ML estimates for possibly hypothetical materials (not first-principles results)

ML-r2SCAN predicts that Sr2MgCu3Ga4 in #115 has a √⟨v_F²⟩ of 6.70 ×10⁵ m/s.
ML-r2SCAN+rVV10 predicts that YCaRh2Si2 in #99 has a √⟨v_F²⟩ of 4.23 ×10⁵ m/s.
ML-r2SCAN+rVV10 predicts that Nd2U2S9 in Pmma has a √⟨v_F²⟩ of 3.41 ×10⁵ m/s.
ML-r2SCAN gives Ta5ErMo6 in #71 a √⟨v_F²⟩ of 5.16 ×10⁵ m/s.